These calculated values have been blurred a little, so none is exact

Calculations on B on Al's site next to interstitial H in wurtzite AlN (P63mc) with approximate HSE06 yield a pairing energy (p-type limit, EF = Ev, positive means attraction) of 1.16 eV.
Calculations on the aluminum-lanthanum pair (Al_Si–La_Hf) in hafnon (HfSiO₄) with approximate HSE06 (remark: Al_Si–La_Hf can rearrange into a lower defect) yield a (0/+1) level relative to the valence band maximum of -0.33 eV.